Surrogate-model predictions

Within estimated HSE06, the F_i–Fe_i complex in 3C-SiC [F-43m] (remark: shallow levels aren't counted) is found to have a transition level below conduction band (+2/+1) of 1.73 eV.

The B_Al–Cd_Al complex in wurtzite AlN [P63mc] was studied in ML-estimated HSE06 (remark: shallow levels aren't counted), where its transition level below conduction band (+1/0) equals 5.24 eV.

The Pt_Si–N_i complex in Si-I was studied in ML-HSE06 (remark: shallow levels aren't counted), where its transition level below conduction band (0/-1) equals 0.45 eV.

The V_O–F_i complex in m-ZrO2 was studied in ML-estimated HSE06 (remark: shallow levels aren't counted), where its transition level below conduction band (+1/0) equals 1.03 eV.

Within estimated HSE06, the F_P–Zn_In complex in ZB InP (remark: shallow levels aren't counted) is found to have a transition level below conduction band (+1/-1) of 0.02 eV.

Within estimated HSE06, the N_S–P_Mo complex in molybdenite (MoS2) [P63/mmc] (remark: shallow levels aren't counted) is found to have a transition level below conduction band (-1/-2) of 0.61 eV.

Within ML-HSE06, the Ba_Ga–Zn_Ga complex in InGaZnO4 [P2/m] (an ordered alloy) (remark: shallow levels aren't counted) is found to have a transition level below conduction band (0/-1) of 1.82 eV.

The Ga_La–Zr_La complex in hexagonal La2O3 [P-3m1] was studied in ML-estimated HSE06 (remark: shallow levels aren't counted), where its transition level below conduction band (+2/+1) equals 4.96 eV.

The As_O–P_Ge complex in α-quartz GeO2 [P3121] was studied in ML-HSE06 (remark: shallow levels aren't counted), where its transition level below conduction band (+3/+2) equals 4.78 eV.

Within ML-predicted HSE06, the Nb_Si–K_i complex in low quartz (SiO2) (remark: shallow levels aren't counted) is found to have a transition level below conduction band (0/-1) of 0.45 eV.

Within ML-HSE06, P on O's site next to interstitial Cu in monoclinic HfO2 [P21/c] (remark: shallow levels aren't counted) is found to have a transition level below conduction band (+8/+7) of 4.71 eV.

The P_Si–Sn_Si complex in Si2N2O [Cmc21] was studied in estimated HSE06 (remark: shallow levels aren't counted), where its transition level below conduction band (-1/-3) equals 0.83 eV.